Within ML-HSE06+SOC, an In0.3125Ga0.6875As0.4375P0.5625/InGaAs (In fraction 0.5625) heterostructure, coherently strained to (110)-oriented Ge (remark: this method failed a lab check) is found to have a conduction band offset (In0.5625Ga0.4375As relative to In0.3125Ga0.6875As0.4375P0.5625) of -0.37 eV.

Within ML-r2SCAN, NRu2Rh in P-1, No. 2 is found to have a K_0 of 314 GPa.